# Estimates from a network trained on simulations for possibly hypothetical materials

We ran ML-r2SCAN on Tm₂Al₃Ge₂ (space group C2/m) and found that its mean sound speed is 3.36 km/s.
We ran ML-r2SCAN on LaScGa (space group Pnma) and found that its mean sound speed is 2.48 km/s.
We ran ML-r2SCAN on IrRu₂B₄ (space group Immm) and found that its mean sound speed is 4.12 km/s.
We ran ML-r2SCAN on Sc₅Zn₄As (space group P4/mmm) and found that its mean sound speed is 3.38 km/s.
When Nb2Ni3Si (space group P63/mmc) is calculated with ML-r2SCAN, the mean sound speed is 4.22 km/s.
When Ag₂BeSiTeSe₃ (space group P6₃) is calculated with ML-r²SCAN+rVV10, the mean sound speed is 2.10 km/s.
When VPtSr (space group P3̄m1) is calculated with ML-r2SCAN, the mean sound speed is 1.96 km/s.
When PtCu₄Zn₄ (space group I4/mmm) is calculated with ML-r2SCAN, the mean sound speed is 2.32 km/s.
When Na₂Mg₂Ga₄Te₈S (space group I4̄2m) is calculated with ML-r²SCAN+rVV10, the mean sound speed is 1.84 km/s.
We ran ML-r²SCAN+U on Na₇TlSi₄Ge₄O₁₆ (space group Pc) and found that its mean sound speed is 3.08 km/s.
When RhPtZn₂ (space group R3̄m) is calculated with ML-r2SCAN, the mean sound speed is 2.73 km/s.
When Na2Sr4(O2)5 (space group C2/m) is calculated with ML-r2SCAN, the mean sound speed is 3.24 km/s.